Approximate values: calculated results with some random noise added.

The approximate r2SCAN number for the E(impurity at interface) − E(impurity in bulk Si) of B in place of Ge or Si at the interface of Si on Si0.75Ge0.25(001) (0.83×10¹⁴ per cm²) (remark: the alloy is an ordered stand-in) is 0.0 eV.
The CBO (CdPSe3 − BiTeBr) obtained with approximate r²SCAN+rVV10 with HSE06 band edges for a bilayer with CdPSe3 on top of BiTeBr is 2.00 eV.
This section concerns C_O in polar orthorhombic hafnium dioxide (Pca21, no. 29), whose charge-state transition level (2+/+) referenced to the VBM in approximate HSE06 is 3.07 eV.
Going by approximate r²SCAN+rVV10 with HSE06 band edges, the CBO (ZrNBr − In2Se3-oct) for a bilayer with ZrNBr on top of In2Se3-oct should be about 1.2 eV.
We report the approximate HSE06 charge-state transition level (−/2−) under the CBM for the Ta_Zr-Al_Zr complex in monoclinic zirconium oxide (P21/c, no. 14) (remark: at or just beyond a band edge in HSE06) as about -0.09 eV.
For a system consisting of the Nb–vacancy pair moving on the Ir sublattice in iridium, the approximate r2SCAN activation energy for diffusion is 4.1 eV.
Approximate HSE06 puts the charge-state transition level (+/2−) referenced to the VBM for C on O's site next to Zr on Hf's site in monoclinic HfO2 (P21/c) at 2.55 eV.
Question: For a substitutional Sn impurity (Al or Ga site) at the AlN/GaN(0001) interface (2.85 × 10¹⁴ atoms per square centimeter), what is the segregation energy E_seg from the GaN interior in approximate HSE06? Answer: 0.1 eV.
According to approximate r2SCAN, the highest transition state energy for dopant hopping for the Na–vacancy pair moving on the Mg sublattice in magnesium monoxide (q = -3) (remark: The guest and the vacancy have formal charges of one sign, so they may repel, and be kept together only by the definition) equals 1.7 eV.
The approximate r2SCAN prediction for the ΔE relative to the closest pair (lowest found, q = -1, d = 3.89 Å) of the C_Si-Al_Si complex in β-trisilicon tetranitride is about 0.2 eV.
For the VBO (SnSe2 − MgCl2) of a bilayer with MgCl2 on top of SnSe2 (remark: this method failed a lab check: barrier for holes), approximate r²SCAN+rVV10 with HSE06 band edges yields 3.00 eV.
The metastable charge-state transition level (3+/2+) under the CBM that approximate HSE06 assigns to the Y_Hf-C_O complex in ferroelectric orthorhombic hafnium dioxide (remark: the host may rearrange around C_O–Y_Hf(+3)) is 2.65 eV.
For the S-doped Cu Σ5(210) GB (interstitial site 1), approximate LDA (Quantum ESPRESSO, on a learned potential's structure, mesh ang: 48) gives the average segregation energy per defect as about -1.7 eV.
For Pnma MoO3(100) on I4/m Ga2Te5(101), we find the approximate r²SCAN+rVV10 with HSE06 band edges VBO (MoO3 − Ga2Te5) to be -3.1 eV.
At the approximate HSE06 level, the 3D migration barrier for interstitial Ti (Ti_i) diffusion in bixbyite yttrium(III) oxide (q = +4) (remark: r2SCAN's barrier changed by -0.51 eV from the smaller supercell to the larger, so it may not be converged in the cell's size) is 2.0 eV.
